Compound  Theory  Remark  Work of separation [J/m²]
two-layer LiAlCl6 slab  ML-r2SCAN+rVV10  this method failed a lab check  0.18
two-layer Ti3S2 slab  ML-r2SCAN+rVV10  this method failed a lab check  0.46
bilayer ThAsBr  ML-r2SCAN+rVV10  this method failed a lab check  0.25
two-layer NbCoSe4 slab  ML-r2SCAN+rVV10  this method failed a lab check  0.36
two-layer Pd(OH)2 slab  ML-r2SCAN+rVV10  this method failed a lab check  0.73
bilayer ZrTe2S  ML-r2SCAN+rVV10  this method failed a lab check  0.34
two-layer GeTiSe4 slab  ML-r2SCAN+rVV10  this method failed a lab check  0.32
two-layer NbIrTe4 slab  ML-r2SCAN+rVV10  this method failed a lab check  0.36
two-layer TiOCl slab  ML-r2SCAN+rVV10  this method failed a lab check  0.22
bilayer TaZn2Te3  ML-r2SCAN+rVV10  this method failed a lab check  0.32
two-layer Zr2PTe2 slab  ML-r2SCAN+rVV10  this method failed a lab check  0.36
two-layer Nb2MoS6 slab  ML-r2SCAN+rVV10  this method failed a lab check  0.37
bilayer CdAu2Se4  ML-r2SCAN+rVV10  this method failed a lab check  0.35
two-layer SnF4 slab  ML-r2SCAN+rVV10  this method failed a lab check  0.47
two-layer CaHI slab  ML-r2SCAN+rVV10  this method failed a lab check  0.23
two-layer TaTe4I slab  ML-r2SCAN+rVV10  this method failed a lab check  0.29
bilayer CoTe  ML-r2SCAN+rVV10  this method failed a lab check  0.37
two-layer InS slab  ML-r2SCAN+rVV10  this method failed a lab check  0.24
two-layer ScOBr slab  ML-r2SCAN+rVV10  this method failed a lab check  0.21
bilayer ThS2  ML-r2SCAN+rVV10  this method failed a lab check  0.35
bilayer CaHCl  ML-r2SCAN+rVV10  this method failed a lab check  0.36
bilayer Bi3Te4  ML-r2SCAN+rVV10  this method failed a lab check  0.33
bilayer FeI2  ML-r2SCAN+rVV10  this method failed a lab check  0.22
bilayer VCl2  ML-r2SCAN+rVV10  this method failed a lab check  0.20
two-layer Sb2TeSe2 slab  ML-r2SCAN+rVV10  this method failed a lab check  0.31
two-layer SiP slab  ML-r2SCAN+rVV10  this method failed a lab check  0.25
two-layer In3S4 slab  ML-r2SCAN+rVV10  this method failed a lab check  0.34
two-layer Nb3TiSe8 slab  ML-r2SCAN+rVV10  this method failed a lab check  0.36
bilayer Ta2AgF12  ML-r2SCAN+rVV10  this method failed a lab check  0.26
bilayer NbFeTe2  ML-r2SCAN+rVV10  this method failed a lab check  0.36
two-layer Bi2Te2Se slab  ML-r2SCAN+rVV10  this method failed a lab check  0.29
bilayer NaB(OH)4  ML-r2SCAN+rVV10  this method failed a lab check  0.56